Machine-learning estimates, not calculations

- Cmcm YGe3(010) on P63/mmc V2AlC(0001): ML-predicted r2SCAN+rVV10 work of separation 4.1 J/m²
- NdZn (110)/aluminum antimonide (110) interface: ML-predicted r2SCAN+rVV10 (remark: this method failed a lab check: work of separation) work of separation 1.68 J/m²
- Fm-3m Ag(110) on C2/m NbSb2(20-1): ML-predicted r2SCAN+rVV10 work of separation 1.59 J/m²
- Fm-3m Ir2P(100) on Cmc21 Bi2GeO5(100): ML-predicted r2SCAN+rVV10 (remark: this method failed a lab check: work of separation) work of separation 2.02 J/m²
- AlInN2 (110) [wurtzite (10-10)]/barium oxide (100) interface: ML-predicted r2SCAN+rVV10 work of separation 1.36 J/m²
- SrMg2N2 (0001)/hexagonal molybdenum ditelluride (0001) interface: ML-predicted r2SCAN+rVV10 work of separation 0.6 J/m²
- hexagonal gallium nitride (10-10)/barium bromide (101) interface: ML-predicted r2SCAN+rVV10 work of separation 0.78 J/m²
- Im-3m Ta(111) on P-3m1 MgI2(0001): ML-predicted r2SCAN+rVV10 (remark: this method failed a lab check: work of separation) work of separation 0.47 J/m²
- R-3m LaCuO2(01-12) on P43212 Cu2S(101): ML-predicted r2SCAN+rVV10 work of separation 0.71 J/m²
- Bi2Al4O9 (010)/strontium cyanamide (01-12) interface: ML-predicted r2SCAN+rVV10 work of separation 0.45 J/m²
- magnesium (0001)/osmium diboride (110) stack: ML-predicted r2SCAN+rVV10 (remark: this method has passed no lab check, and failed one on pairs that react) work of separation 2.48 J/m²
- ytterbium disilicide (10-11)/Mn2Au (001) interface: ML-predicted r2SCAN+rVV10 work of separation 2.5 J/m²
- I4/mcm TiSb2(101) on Pbcn V2C(010): ML-predicted r2SCAN+rVV10 work of separation 3.09 J/m²
- tantalum arsenide (001)/Zr5Te4 (110) interface: ML-predicted r2SCAN+rVV10 work of separation 2.18 J/m²
- rhenium (0001)/tantalum disilicide (11−21) stack: ML-predicted r2SCAN+rVV10 (remark: this method has passed no lab check, and failed one on pairs that react) work of separation 4.8 J/m²
- tungsten carbide (10-10)/LaZn5 (10-10) interface: ML-predicted r2SCAN+rVV10 work of separation 3.23 J/m²
- Cu(001) on LiF(001) (rock salt structure): ML-predicted r2SCAN+rVV10 (remark: this method failed a lab check: a work of adhesion's change between two substrates) work of separation 0.37 J/m²
- tantalum hemicarbide (01-11)/PrCd (110) interface: ML-predicted r2SCAN+rVV10 work of separation 2.47 J/m²
- P6/mmm AlB2(0001) on P63/mmc Tb(10-10): ML-predicted r2SCAN+rVV10 work of separation 3.92 J/m²
- Ti6O (0001)/CuPN2 (100) interface: ML-predicted r2SCAN+rVV10 (remark: this method failed a lab check: work of separation) work of separation 4.19 J/m²
- LaMg2 (111)/cobalt monosilicide (111) interface: ML-predicted r2SCAN+rVV10 work of separation 3.74 J/m²
- pentatantalum trisilicide (110)/copper (111) interface: ML-predicted r2SCAN+rVV10 work of separation 3.71 J/m²
- SrTl (111)/sodium telluride (111) interface: ML-predicted r2SCAN+rVV10 (remark: this method failed a lab check: work of separation) work of separation 0.47 J/m²
- copper dialuminide (211)/strontium sulfide (100) interface: ML-predicted r2SCAN+rVV10 (remark: this method failed a lab check: work of separation) work of separation 0.87 J/m²